Surrogate-model predictions

According to ML-predicted r²SCAN+rVV10, Fd-3m SrPd2(100) on P-6m2 LiPd(10-10) has an ideal work of separation (W_sep) of 2.4 J/m².
According to ML-predicted r²SCAN+rVV10, NdPt2(100) [Fd-3m] grown on ScAl3(100) [Pm-3m] has an ideal work of separation (W_sep) of 3.23 J/m².
At the ML-predicted r²SCAN+rVV10 level, IrGe4(0001) [P3_121] grown on Cu(100) [Fm-3m] shows an ideal work of separation (W_sep) of 2.66 J/m².
At the ML-predicted r²SCAN+rVV10 level, C2/m Pt3Si(11-1) on I41/amd Mo2N(101) shows an ideal work of separation (W_sep) of 4.92 J/m².
According to ML-predicted r²SCAN+rVV10, Cmcm Hf3AlN(021) on Fm-3m Au(100) has an ideal work of separation (W_sep) of 4.04 J/m².
At the ML-predicted r²SCAN+rVV10 level, R-3m Ca2AsI(10-14) on P21/m ZrS3(001) shows an ideal work of separation (W_sep) of 0.41 J/m².
At the ML-predicted r²SCAN+rVV10 level, Au(111) on CeO2(111) (fluorite structure) (remark: this method failed a lab check: a work of adhesion's change between two substrates) shows a separation work of 0.67 J/m².
According to ML-predicted r²SCAN+rVV10, the AgMg(110)/Ti-ended Ti2SnC(0001) interface (remark: this method has passed no lab check, and failed one on pairs that react) has a separation work of 2.95 J/m².